Surrogate-model predictions

cubic Cu(100)/hexagonal HfB<sub>2</sub>(11-20)
functional: ML-estimated r2SCAN+rVV10
W<sub>sep</sub>: 3.83 J m⁻²